Surrogate-model predictions

ML-estimated r²SCAN+rVV10 run on hexagonal WB₂(101̄2) on orthorhombic VB(010) finished: work of separation = 5.33 J/m²
ML-estimated r²SCAN+rVV10 run on monoclinic Ir₄Si₅(001) on orthorhombic Nb₂C(011) finished: work of separation = 3.53 J/m²
ML-estimated r²SCAN+rVV10 run on IrO₂(101) covered by Sn(100) (remark: this method has passed no lab check, and failed one on pairs that react) finished: work of separation = 2.09 J/m²
ML-estimated r²SCAN+rVV10 run on cubic HoTl(110) on rhombohedral Sb(0001) finished: work of separation = 1.17 J/m²